Estimates, from a fitted model

Columns: ML-estimated volume per atom [Å³]; ML-estimated formation enthalpy [eV atom⁻¹]; ML-estimated Young modulus [GPa]; ML-estimated Debye temperature Θ_D [K]; ML-estimated bulk modulus B [GPa]
NaCaCu2Au2O6F: 12.65, -1.27, 97, 310, 94
Ba3Nb2Sr0.982Ni0.018O9: 16.06, -3.19, 131, 370, 90
AlH10ON2Cl5: 13.19, -0.97, 18.7, 270, 14.2
KLu5C2Cl10 (P2_1/c): 24.6, -2.14, 42.4, 200, 33.8
TiCuFe2 (Fm-3m): 12.52, -0.15, 172, 410, 156
K6PtNa4O6: 18.00, -1.35, 53, 320, 41.9
Lu2CdO4: 14.12, -3.15, 149, 330, 145
MnV4O11: 13.03, -2.34, 95, 450, 81
HoSi2Ge3: 19.62, -0.32, 119, 350, 85
K2Hf6O13: 13.41, -3.60, 199, 420, 150
Rb0.92K0.08Nb2PSe10: 27.0, -0.65, 27.9, 170, 20.4
Nb2TiS2Br10: 30.1, -1.10, 20.4, 140, 13.2
BC3H4N2Cl: 11.70, -0.27, 16.6, 280, 11.7
Eu3Y4Si7O23: 13.25, -3.51, 151, 480, 128
PRbS3Zn: 25.5, -0.90, 31.1, 210, 21.2
Gd2Bi4Mn3S12 (C2/m): 22.8, -0.97, 65, 230, 51